Approximate values from a learned model for real and hypothetical materials:

Within ML-r2SCAN+rVV10, amorphous 69.3ZnO-30.7Al2O3 (mol%) (remark: a learned potential made the glass) is found to have a Young's modulus of elasticity of 110 GPa. amorphous 90.7ZnO-9.3Al2O3 (mol%) was studied in ML-r2SCAN+rVV10 (remark: a learned potential made the glass), where its Young's modulus of elasticity equals 92 GPa. Within ML-r2SCAN+rVV10, amorphous 63HfO2-10.9La2O3-10.3Ta2O5-15.8SiO2 (mol%) (remark: a learned potential made the glass) is found to have a Young's modulus of elasticity of 110 GPa. Within ML-r2SCAN+rVV10, a-Ni57H35W8 (1.929 g/cm3) (remark: a learned potential made the glass) is found to have a Young's modulus of elasticity of 119 GPa. amorphous 41.5Ta2O5-21.1Al2O3-37.4HfO2 (mol%) was studied in ML-r2SCAN+rVV10 (remark: a learned potential made the glass), where its Young's modulus of elasticity equals 112 GPa. amorphous Zr42Hf30Au28 oxide was studied in ML-r2SCAN+rVV10 (remark: a learned potential made the glass), where its Young's modulus of elasticity equals 113 GPa. amorphous Si57Ti43 oxide was studied in ML-r2SCAN+rVV10 (remark: a learned potential made the glass), where its Young's modulus of elasticity equals 68 GPa. Within ML-r2SCAN+rVV10, amorphous 60CaO-40HfO2 (mol%) (remark: a learned potential made the glass) is found to have a Young's modulus of elasticity of 93 GPa. Within ML-DFT (r2SCAN), amorphous W75Ni17Zr8 (remark: a learned potential made the glass; the modulus is about 15% above a fully relaxed glass's) is found to have a Young's modulus of elasticity of 189 GPa. amorphous 42.9Al2O3-32.9CaO-24.3SiO2 (mol%) was studied in ML-r2SCAN+rVV10 (remark: a learned potential made the glass), where its Young's modulus of elasticity equals 101 GPa. a-W0.56B0.26Zr0.18O2.252N0.119 was studied in ML-r2SCAN+rVV10 (remark: a learned potential made the glass), where its Young's modulus of elasticity equals 47.2 GPa. Fe67B15Y18 metallic glass was studied in ML-DFT (r2SCAN) (remark: a learned potential made the glass; the modulus is about 15% above a fully relaxed glass's), where its Young's modulus of elasticity equals 101 GPa. Within ML-r2SCAN+rVV10, amorphous Sc36Hf35Ni29 oxynitride with 41% N (remark: a learned potential made the glass) is found to have a Young's modulus of elasticity of 142 GPa. amorphous 45HfO2-32BaO-23ZrO2 (mol%) was studied in ML-r2SCAN+rVV10 (remark: a learned potential made the glass), where its Young's modulus of elasticity equals 86 GPa. amorphous Si66Bi34 oxynitride with 29% N was studied in ML-r2SCAN+rVV10 (remark: a learned potential made the glass), where its Young's modulus of elasticity equals 85 GPa. Within ML-r2SCAN+rVV10, amorphous 83.5SiO2-13.4GeO2-3.1Al2O3 (mol%) (remark: a learned potential made the glass) is found to have a Young's modulus of elasticity of 65 GPa.